Approximate values from a learned model for possibly hypothetical materials.

Q: What does ML-DFT-r2SCAN give for Ba(IO3)2 [C2/c]?
A: The electron Frohlich coupling is 5.0.

Q: What does ML-DFT-r2SCAN give for PSi2Zr6 [P-62m, no. 189]?
A: The highest plasma frequency is 3.42 eV.